Surrogate-model predictions for real and hypothetical materials:

According to ML-r²SCAN, Mg2Ta2O7 (space group P21/c) (at 300 K) has an isotopically pure lattice thermal conductivity of 6 W/(m K).

According to ML-r²SCAN, CsPrSe2 (space group R-3m, rhombohedral) has a mean lattice thermal conductivity with one isotope of each element at 300 K by the Boltzmann equation in r2SCAN of 2.5 W/(m K).

At the ML-r2SCAN+rVV10 level, In4SnSe4 (space group C2/m, monoclinic) (300 K) shows an isotopically pure lattice thermal conductivity of 1.5 W/(m K).

According to ML-r²SCAN, CaTeO3 (space group Pnma, orthorhombic) (300 K) has an isotopically pure lattice thermal conductivity of 2.9 W/(m K).

At the ML-r²SCAN level, LaYbO3 perovskite (300 K) shows an isotopically pure lattice thermal conductivity of 3.0 W/(m K).

According to ML-r²SCAN, TaNb2Sb3O12 (space group C2/c) has a mean lattice thermal conductivity with one isotope of each element at 300 K by the Boltzmann equation in r2SCAN of 2.0 W/(m K).

At the ML-r²SCAN level, ordered Cs0.75Li0.25Ge (space group Pnma, orthorhombic) (300 K) shows an isotopically pure lattice thermal conductivity of 0.3 W/(m K).

According to ML-r²SCAN, C12H17NO7 (space group C2, monoclinic) (300 K) has an isotopically pure lattice thermal conductivity of 1.4 W/(m K).

At the ML-r2SCAN+rVV10 level, Na3CrSe3 (space group P2_13, cubic) (300 K) shows an isotopically pure lattice thermal conductivity of 0.8 W/(m K).

At the ML-r²SCAN level, Ba3ZnON2 (space group P4/mmm) (at 300 K) shows an isotopically pure lattice thermal conductivity of 1.9 W/(m K).

At the ML-r²SCAN level, Zn3Sb2 (space group I4_1/acd, tetragonal) (temperature: 300) shows a mean lattice thermal conductivity with one isotope of each element at 300 K by the Boltzmann equation in r2SCAN of 0.9 W/(m K).

According to ML-r²SCAN, MnIn2Se3S (space group P1, triclinic) (300 K) has an isotopically pure lattice thermal conductivity of 4 W/(m K).

According to ML-r²SCAN, La2(HPO3)3 (space group Pnma, orthorhombic) (300 K) has an isotopically pure lattice thermal conductivity of 1.5 W/(m K).

At the ML-r²SCAN level, Sr3Ca3In4O12 (space group C2) (temperature: 300) shows a mean lattice thermal conductivity with one isotope of each element at 300 K by the Boltzmann equation in r2SCAN of 4 W/(m K).

At the ML-r²SCAN level, KLiBe3O4 (space group Cm, monoclinic) shows a mean lattice thermal conductivity with one isotope of each element at 300 K by the Boltzmann equation in r2SCAN of 10 W/(m K).

According to ML-r2SCAN+rVV10, LiY2AgTe4 (space group P2/m, monoclinic) (300 K) has an isotopically pure lattice thermal conductivity of 0.9 W/(m K).

According to ML-r²SCAN, LiMgSiS (space group R-3m, rhombohedral) has a mean lattice thermal conductivity with one isotope of each element at 300 K by the Boltzmann equation in r2SCAN of 7 W/(m K).

According to ML-r²SCAN, KNd2TaO6 (space group C2/m, monoclinic) (300 K) has an isotopically pure lattice thermal conductivity of 5 W/(m K).

At the ML-r²SCAN level, C12H8MnN6O5 (space group P-1, triclinic) (300 K) shows an isotopically pure lattice thermal conductivity of 2.1 W/(m K).

According to ML-r²SCAN, Zn3Ge2S3O13 (space group P-1) (at 300 K) has an isotopically pure lattice thermal conductivity of 1.5 W/(m K).

According to ML-r2SCAN+rVV10, Tl2O (space group P6_3/mmc, hexagonal) (temperature: 300) has a mean lattice thermal conductivity with one isotope of each element at 300 K by the Boltzmann equation in r2SCAN of 1.9 W/(m K).

At the ML-r²SCAN level, Cs2KTlF6 (space group Fm-3m, cubic) (300 K) shows an isotopically pure lattice thermal conductivity of 0.7 W/(m K).

According to ML-r2SCAN+rVV10, AgIn2AsS2 (space group P21/m) (at 300 K) has an isotopically pure lattice thermal conductivity of 1.0 W/(m K).

According to ML-r²SCAN, Li2SrGeS4 (space group I-42m) (at 300 K) has an isotopically pure lattice thermal conductivity of 4 W/(m K).

According to ML-r2SCAN+U, Ca14TiNb7Ir7WO47 (space group P2_1/c, monoclinic) (300 K) has an isotopically pure lattice thermal conductivity of 5 W/(m K).

At the ML-r2SCAN+rVV10 level, SrMg2P2 (space group I-4, tetragonal) (300 K) shows an isotopically pure lattice thermal conductivity of 4 W/(m K).

At the ML-r2SCAN+rVV10 level, Cs2NaSrBP4 (space group Pna21) (at 300 K) shows an isotopically pure lattice thermal conductivity of 0.7 W/(m K).

According to ML-r²SCAN, Sr2Ag(BO3)2 (space group C2/m) (at 300 K) has an isotopically pure lattice thermal conductivity of 2.7 W/(m K).

At the ML-r²SCAN level, Sr2As2S5 (space group Pca21) (at 300 K) shows an isotopically pure lattice thermal conductivity of 0.8 W/(m K).

At the ML-r2SCAN+rVV10 level, K7BaGe2P5 (space group P2/m, monoclinic) (300 K) shows an isotopically pure lattice thermal conductivity of 0.8 W/(m K).

According to ML-r2SCAN+U, Cr4Mn2O9 (space group P-3c1) (at 300 K) has an isotopically pure lattice thermal conductivity of 20 W/(m K).

According to ML-r2SCAN+rVV10, In5Ge5Si5AsP4 (space group Pmn2_1, orthorhombic) (temperature: 300) has a mean lattice thermal conductivity with one isotope of each element at 300 K by the Boltzmann equation in r2SCAN of 24 W/(m K).